Every entry in this file is a machine-learned estimate of what the listed functional would return, not a calculated or measured result. Some random noise has been added.

The estimated HSE06 result for the pair binding energy (energy of the isolated neutral defects minus that of the neutral pair) of the Se monovacancy next to Cd at a site normally held by W in single-layer tungsten diselenide is about 1.71 eV.
In estimated r2SCAN, the minimum segregation energy (interface minus semiconductor interior, at the most favourable site) associated with Y₅Ge₃ on silicon(111) with Se on a host lattice site at the interface (remark: an idealized interface) is about -3.60 eV.
Note that the estimated HSE06 pair binding energy (neutral pair from neutral constituents, positive if bound) for Br on Ge's site next to Zr on Si's site in zinc-blende SiGe (F-43m, an ordered alloy) is about 2.6 eV.
Entry for a single N interstitial trapped by the dopant-decorated vacancy Bi3V in Si: estimated HSE06 sequential binding energy (energy with which the preformed neutral cluster holds one further neutral interstitial) = 1.6 eV.
Applied to one Mo atom in an interstitial position trapped by the dopant-decorated vacancy Te2V in α-Ge, estimated HSE06 gives the attachment energy (one extra neutral interstitial joining a neutral cluster, positive if bound) as about 1.9 eV.
As for the strontium(111)/Ta-terminated ditantalum nitride (10-11) interface after the addition of an amount of O equivalent to 1.57 ML (remark: this method has passed no lab check, and failed one on pairs that react), the interfacial work of separation (both surfaces relaxed, impurity retained by the one that binds it more strongly) with estimated r2SCAN+rVV10 comes out at 2.7 J m⁻².
Within estimated HSE06, the binding energy for neutral pair from neutral constituents (isolated defects minus complex) for an Ag substitutional on Ge complexed with an interstitial vanadium atom in zinc-blende SiGe (ordered mixed crystal) comes to 2.0 eV.
For substitutional C at an interface site in the alpha-FeSi₂/silicon(100) stack (remark: an idealized interface), the segregation energy per dopant atom expected from estimated r2SCAN is 0.5 eV.
The estimated HSE06 data give the binding energy E_b for neutral pair from neutral constituents (> 0 is attractive) for the Pt(i)–Se(Si) pair in Si (elemental silicon) as about 0.79 eV.
For the segregation energy (final minus initial energy as the dopant leaves the semiconductor interior for the best interface site) for Au at an interstitial site at the junction of ZrNi₃ and silicon(100) (remark: an idealized interface), the estimated r2SCAN value is about -2.03 eV.
Estimated E_bind (neutral defects, > 0 is attractive) for the Cl_O–Fe_i pair in zinc oxide (estimated HSE06): about -0.5 eV.
For N at a site normally held by Si at the junction of strontium (fcc) and silicon(100) (remark: an idealized interface), estimated r2SCAN gives the minimum segregation energy (interface minus semiconductor interior, at the most favourable site) as -2.6 eV.
